Surrogate-model predictions

surrogate r2SCAN+rVV10 predicts that P4/nmm SmSF(001) on P4/nmm LaOF(001) has a work per unit area to separate the interface into two free surfaces of 1.56 J/m^2.
surrogate r2SCAN+rVV10 predicts that L12 ScRh₃(110) on an orthorhombic LaGaO₃(001) substrate (remark: this method failed a lab check: work of separation) has a work per unit area to separate the interface into two free surfaces of 1.92 J/m^2.
surrogate r2SCAN+rVV10 gives Fm-3m Pb(111) on Fm-3m Rh(111) a work per unit area to separate the interface into two free surfaces of 2.83 J/m^2.
surrogate r2SCAN+rVV10 gives P42/mnm TiO2(100) on Fm-3m NaBr(100) a work per unit area to separate the interface into two free surfaces of 0.2 J/m^2.
surrogate r2SCAN+rVV10 gives C2/m NbTe2(20-1) on P63/mmc Zr(0001) a work per unit area to separate the interface into two free surfaces of 2.12 J/m^2.
surrogate r2SCAN+rVV10 predicts that tetragonal CdZnTe₂(112) [zincblende (110)] on a tetragonal HgI₂(001) substrate has a work per unit area to separate the interface into two free surfaces of 0.15 J/m^2.
surrogate r2SCAN+rVV10 predicts that hexagonal YCu₅(101̄0) on a tetragonal PdHg(111) substrate has a work per unit area to separate the interface into two free surfaces of 3.01 J/m^2.
surrogate r2SCAN+rVV10 predicts that pyrite-type PdAs₂(100) on a TaN(101̄0) (P6̄m2) substrate has a work per unit area to separate the interface into two free surfaces of 0.98 J/m^2.
surrogate r2SCAN+rVV10 predicts that cubic Li₃Sb(111) on an orthorhombic Sr₂Si(010) substrate has a work per unit area to separate the interface into two free surfaces of 0.91 J/m^2.
surrogate r2SCAN+rVV10 predicts that hexagonal TaSi₂(101̄0) on a cubic LaCd(100) substrate has a work per unit area to separate the interface into two free surfaces of 3.15 J/m^2.
surrogate r2SCAN+rVV10 predicts that hexagonal Ti₂InN(0001) on a monoclinic CuNbO₃(021) substrate (remark: this method failed a lab check: work of separation) has a work per unit area to separate the interface into two free surfaces of 3.49 J/m^2.
surrogate r2SCAN+rVV10 gives Cmcm ZrSi2(021) on Fm-3m La(100) a work per unit area to separate the interface into two free surfaces of 2.77 J/m^2.